Properties predicted by machine learning for materials that may not exist.

Er7BeH21O22 (P6_3/m, #176) by ML-r2SCAN+rVV10, averaged at 300 K -> mean hole mass 4.1 mₑ